# Approximate values from a learned model for known or invented materials (not first-principles results)

With ML-r2SCAN+U, we obtain for CaCoF₅ in #14 a largest spin moment within a sphere of 3.1 μB. With ML-r2SCAN, we obtain for NbZnFeSiPd2 in Pnma a largest spin moment within a sphere of 2.5 μB. With ML-r2SCAN, we obtain for UGeS in #129 a largest spin moment within a sphere of 2.2 μB. With ML-r2SCAN, we obtain for La6Mg10Fe3Co4Ir in P2/m a largest spin moment within a sphere of 2.5 μB. With ML-r2SCAN, we obtain for Cu₄AgAl₃ in #51 a largest spin moment within a sphere of 0.4 μB. With ML-r2SCAN+U, we obtain for Mn₃GeO₆ in #7 a largest spin moment within a sphere of 4.1 μB. With ML-r2SCAN+U, we obtain for Ba₂GdSbS₆ in #12 a largest spin moment within a sphere of 7.0 μB. With ML-r2SCAN, we obtain for Y₂TiOs₄P₃ in #115 a largest spin moment within a sphere of 0.4 μB. Calculations on BaNiAs₂O₇ in #14 with ML-r2SCAN+U yield a largest spin moment within a sphere of 1.7 μB. Calculations on Zr₂Sc₂V₆GaSb₉Mo₄ in #8 with ML-r2SCAN yield a largest spin moment within a sphere of 1.3 μB. Calculations on MnNb₂O₇ in #14 with ML-r2SCAN+U yield a largest spin moment within a sphere of 2.5 μB. Calculations on MoCoB in #62 with ML-r2SCAN yield a largest spin moment within a sphere of 0.4 μB.